These calculated values have been blurred a little, so none is exact.

For a system consisting of a substitutional boron impurity complexed with a cobalt interstitial defect in c-Si, the approximate DFT-HSE06 E_b (p-type limit, E_F = E_v, energy cost of separating the pair) is 0.94 eV.
The approximate DFT-r2SCAN result for the E_b ((N_O-Nb_Hf)^- formed from N_O^- + Nb_Hf^0, energy cost of separating the pair) of a nitrogen substitutional on oxygen complexed with a niobium substitutional on hafnium in baddeleyite-type HfO2 is about 0.2 eV.
In the case of a silicon substitutional on germanium complexed with an oxygen monovacancy in α-quartz GeO2 (P3121), the E_b (n-type limit, E_F = E_c, energy cost of separating the pair) from approximate DFT-HSE06 is -1.3 eV.
The table lists the approximate DFT-HSE06 E_b (E_F = E_v + E_g/2, energy cost of separating the pair) for a nitrogen substitutional on oxygen complexed with a tin substitutional on gallium in InGaZnO4 (P2/m, ordered mixed crystal) as 0.04 eV.
Property: E_b ((Sn_In-H_i)^2+ formed from Sn_In^+ + H_i^+, energy cost of separating the pair); system: a tin substitutional on indium complexed with a hydrogen interstitial defect in InGaZnO4 (P2/m, ordered mixed crystal); approximate DFT-r2SCAN value: about -0.43 eV.
In approximate DFT-HSE06, the E_b (n-type limit, E_F = E_c, energy cost of separating the pair) associated with an aluminum substitutional on silicon complexed with a silicon monovacancy in 3C-SiC (F-43m) (remark: Al_Si–v_Si can rearrange into a lower defect; v_Si can rearrange into a lower defect) is -0.4 eV.
For a lithium substitutional on zinc complexed with a gallium monovacancy in InGaZnO4 (P2/m, ordered mixed crystal) (remark: Li_Zn–v_Ga(-3) can rearrange into a lower defect; Li_Zn–v_Ga can rearrange into a lower defect; v_Ga(-2) can rearrange into a lower defect; v_Ga can rearrange into a lower defect), we find the approximate DFT-r2SCAN E_b ((Li_Zn-V_Ga)^3- formed from Li_Zn^- + V_Ga^2-, energy cost of separating the pair) to be about -0.5 eV.
Question: For a magnesium substitutional on hafnium complexed with a sulfur substitutional on oxygen in monoclinic HfO2 (P21/c), what is the E_b ((Mg_Hf-S_O)^2+ formed from Mg_Hf^2- + S_O^4+, energy cost of separating the pair) in approximate DFT-HSE06? Answer: 4.10 eV.
For N on O's site next to Ti on Hf's site in HfO2 (Pca21) (remark: the host may rearrange around N_O–Ti_Hf(+5); the host may rearrange around N_O(+5); N_O(+5) may not be converged), the approximate PBE0 E_b ((N_O-Ti_Hf)^5+ formed from N_O^5+ + Ti_Hf^0, energy cost of separating the pair) is 1.27 eV.
For a system consisting of F on O's site next to Y on Zr's site in HfZrO4 (Pc, an ordered alloy), the approximate PBE0 E_b ((F_O-Y_Zr)^+ formed from F_O^+ + Y_Zr^0, energy cost of separating the pair) is 0.31 eV.
The E_b ((Ca_Al-V_Al)^- formed from Ca_Al^- + V_Al^0, energy cost of separating the pair) for a calcium substitutional on aluminum complexed with an aluminum monovacancy in wurtzite AlN (P63mc) (remark: the host may rearrange around Ca_Al–v_Al(-1); Ca_Al–v_Al can rearrange into a lower defect; v_Al can rearrange into a lower defect), according to approximate PBE0, is about 0.9 eV.
The table lists the approximate DFT-r2SCAN E_b ((V_O-H_i)^+ formed from V_O^0 + H_i^+, energy cost of separating the pair) for an oxygen monovacancy complexed with a hydrogen interstitial defect in zircon-type ZrSiO4 (remark: the atom fills the vacancy) as about 1.8 eV.
For a system consisting of a titanium substitutional on aluminum complexed with an yttrium substitutional on aluminum in α-Al2O3 (R-3c), the approximate DFT-HSE06 E_b ((Ti_Al-Y_Al)^0 formed from Ti_Al^0 + Y_Al^0, energy cost of separating the pair) is about -0.1 eV.
